Values estimated by a neural network for known or invented materials:

Compound & Symmetry & Functional & Energy separation to the next conduction band [eV] \\
\hline
Pu$_4$H$_4$Al$_2$Br$_6$N$_2$ & #14 & ML-r²SCAN+rVV10 & 0.00 \\
Mg2TeS & I-42d & ML-r²SCAN+rVV10 & 0.68 \\
K$_5$Be$_2$HPtCl$_{14}$ & #173 & ML-r²SCAN+rVV10 & 0.15 \\
C$_2$H$_8$Br$_3$GaN & #14 & ML-r²SCAN+rVV10 & 0.09 \\
C$_8$H$_{12}$Ag$_2$FeN$_4$O$_2$S$_2$ & #14 & ML-r²SCAN+rVV10 & 0.01 \\
ZnP$_4$PtW$_2$O$_{16}$ & #17 & ML-r²SCAN & 0.02 \\
TlCaYBr$_6$ & #163 & ML-r²SCAN+rVV10 & 0.00 \\
KAgTeBr$_6$ & #41 & ML-r²SCAN+rVV10 & 0.12 \\
C$_8$H$_{12}$ClN$_3$O$_3$S & #4 & ML-r²SCAN+rVV10 & 0.01 \\
PbGaSbO6 & P-31c & ML-r²SCAN & 2.85 \\
C$_{16}$H$_{20}$V$_2$O$_2$ & #1 & ML-r²SCAN+rVV10 & 0.17 \\
Cs2MnBr3F & Amm2 & ML-r²SCAN+rVV10 & 0.69 \\
BaTeF6 & P-1 & ML-r²SCAN & 0.30 \\
BaCaAsH & P3m1 & ML-r²SCAN & 1.26 \\
Zn$_2$MoO$_4$(SeO$_3$) & #4 & ML-r²SCAN & 0.02 \\
Sc$_2$H$_{16}$C$_{14}$N$_2$O & #2 & ML-r²SCAN+rVV10 & 0.09 \\
Li3VTe4 & Pmn21 & ML-r²SCAN+rVV10 & 0.00 \\
Rb$_4$Ag$_2$SnSb & #38 & ML-r²SCAN+rVV10 & 0.26 \\
K$_2$HgCl$_4$ & #1 & ML-r²SCAN+rVV10 & 1.38 \\
RbSmP$_4$O$_{12}$ & #14 & ML-r²SCAN & 0.46 \\
LiBaLuS$_3$ & #12 & ML-r²SCAN & 1.02 \\
BaAs$_2$F$_8$ & #12 & ML-r²SCAN+rVV10 & 0.37 \\
C$_{10}$H$_{10}$Cl$_2$O$_2$ & #2 & ML-r²SCAN+rVV10 & 0.08 \\
SbB2O2F5 & P-1 & ML-r²SCAN & 0.27 \\